# Approximate values from a learned model for materials that may not exist (not first-principles results)

Calculations on a (151)-oriented surface of orthorhombic Fe2CoIr3 (Cmmm) with ML-DFT (r2SCAN) yield a work function Φ of 4.86 eV. With ML-r2SCAN with HSE06 band edges, we obtain for Nb on Ti's site in TiHfO4 (Cm) (remark: further charges may be stable) a (+1/0) thermodynamic transition level above the valence band edge of 3.71 eV.